MgMoSe4? ML-estimated refractive index n is 3.1. Rb₃TiF₆.₂₅Br₀.₇₅? ML-estimated refractive index n is 1.5. Cs₂H₂SO₅ (#4)? ML-estimated refractive index n is 1.6.